Estimates, from a fitted model

Columns: ML-estimated fundamental gap [eV]; ML-estimated enthalpy of formation [eV/atom]
EuAg3SbSe4, 1.42 -0.67
CeFeS3, 0.71 -1.53
CaZn1.94Mg0.06Sb2, 0.28 -0.53
CaZrMoO6, 3.53 -2.96
Na8GeSi4, 0.92 -0.15
Cu1.9Ni0.1O, 2.39 -0.62
Cd0.04In0.95Te0.05As0.96, 0.56 -0.27
BaAl2Se4, 4.19 -1.56
Cu2ZnSn0.44Ge0.56S4, 1.81 -0.58
Mg5STe4 (R3m), 3.31 -1.18
SbSnGaO, 0.57 -0.78
Cs1.98Na0.02Cu0.955Ga0.03O2, 1.63 -1.26
Na0.35Ag0.15GePb1.75S4, 2.03 -0.54
Ir0.67Te1.85Se0.15, 0.26 -0.33
CsCdSnSbSe5, 1.76 -0.63
La5P2Cl3S9 (Pbcm), 3.11 -1.92
NaZn3Ir4AgS10, 1.26 -0.63
WSe0.18Te1.82, 0.37 -0.19
Ti3Bi3.6B0.4O12, 3.41 -2.32
AsBi0.14Mg1.86Te4, 0.81 -0.55
TiSe0.1S1.9, 0.59 -1.43
Ba2Sb2S3O2, 2.40 -1.72
K9CeTe6 (I4/m), 1.92 -1.31
Nd0.005Sm0.995PO4 (I4_1/amd), 8.03 -3.40
Na2Nb4S4O19, 3.46 -2.13
RbS3SbZn (P2_1/c), 2.38 -0.86
GdO8RhSb2, 2.34 -2.01
Na2In2GeO6, 3.69 -1.95
Ba2S2SiTe2, 2.42 -1.60
KBa3TaO6, 4.10 -3.02
Na2Zn3S4, 3.57 -1.11
Fe2Ag2Bi2S3Cl8, 1.66 -0.79